Properties predicted by machine learning for known or invented materials (not simulated directly):

Task: estimate the ML-r²SCAN result for ZrAl2Sn (space group Cmcm).
Answer: plasma frequency 3.66 eV

Task: estimate the ML-DD-RSH-CAM result for N vacancy in CdTiN2 (space group Pna21) (remark: further charges may be stable).
Answer: (+/0) charge transition level above the VBM 2.49 eV

Q: What does ML-r2SCAN+rVV10 give for Pd5GeSb2(332) surface (space group I4/mcm)?
A: The work function is 4.72 eV.

Q: What does an ML model of the study of adsorption in HSE06+D4 (starting from r2SCAN's structures) give for SnBi5SbCl12(100) surface (space group Cmc2_1)?
A: The energy of adsorption of NH3 from the D4-corrected HSE06 hybrid functional is -0.85 eV.

Task: estimate the ML-r2SCAN and HSE06 result for K2Sm2IrO7 (space group R-3c).
Answer: electronic dielectric constant 4.44

Task: estimate the ML-HSE06 result for CH10F3MnNO2 (space group P2_1/c).
Answer: estimated bandgap 5.45 eV

Q: What does ML-HSE06 + spin-orbit coupling give for AlAs0.625P0.375/Si0.6875Ge0.3125 on GaAs(110) (remark: this method failed a lab check)?
A: The band offset VBM(AlAs0.625P0.375) − VBM(Si0.6875Ge0.3125) is -0.84 eV.

Task: estimate the ML-r²SCAN result for Zn4Ti3N6(0001) surface (space group R-3m).
Answer: NH3 adsorption energy (r2SCAN) -0.87 eV

Task: estimate the ML-r²SCAN result for the (121) surface of Ce2MgPd3 (space group P2/c).
Answer: surface energy σ 0.98 J/m^2

Q: What does ML-r2SCAN with hybrid band edges give for amorphous Hf0.9Be0.1O1.9 on GaN (remark: a learned potential made the glass; this method failed a lab check)?
A: The band offset CBM(Hf0.9Be0.1O1.9) − CBM(GaN) is 1.93 eV.

Task: estimate the ML-r²SCAN result for amorphous Si85P15 (remark: a learned potential made the glass).
Answer: volumetric mass density 3.44 g cm⁻³

Q: What does ML-r²SCAN give for the (0001) surface of CaHf2P3 (space group P-3m1)?
A: The work function is 2.08 eV.

Q: What does ML-r2SCAN+rVV10 give for Pt6Si5(001) on a WC(10-11) substrate (remark: this method failed a lab check)?
A: The work of separation is 4.10 J/m^2.

Q: What does ML-r2SCAN+rVV10 give for MgCd2Se3(031) surface (space group Imm2)?
A: The valence band maximum below the vacuum level is 6.21 eV.

Q: What does ML-r²SCAN give for ReIrGeSi2 (space group Pbcn)?
A: The bulk modulus B_0 is 219 GPa.

Task: estimate the ML-r2SCAN+U result for Mo2Ta2O11 (space group R-3m).
Answer: rigidity modulus 27.3 GPa

Q: What does ML-G0W0 with spin-orbit coupling give for BiGa7Se20 (space group Cm)?
A: The estimated bandgap is 1.82 eV.

Task: estimate the ML-HSE06 result for a N(Se) center in YZnInSe3 (space group Cmcm) (remark: further charges may be stable).
Answer: (0/−) charge transition level above the VBM 0.07 eV

Task: estimate the ML-r2SCAN+rVV10 result for ScGa2As2Rh3 (space group P-43m).
Answer: plasma frequency 3.48 eV

Q: What does ML-r²SCAN give for Mg3AlN3 (space group P2_1/c)?
A: The electron effective mass is 0.276 mₑ.

Task: estimate the ML-r2SCAN+rVV10 result for CoSi2(110)/1L antimonene.
Answer: unrelaxed W_sep 1.36 J/m^2

Task: estimate the ML-r²SCAN result for CsClF (space group I4/mmm).
Answer: electron effective mass 2.49 mₑ

Task: estimate the ML-r2SCAN with HSE06 band edges result for CuS2 on AlN(0001) (remark: this method failed a lab check).
Answer: n-type SBH 2.57 eV

Task: estimate the ML-r²SCAN result for BiCu2O4 (space group C2/c).
Answer: m_h 3.16 mₑ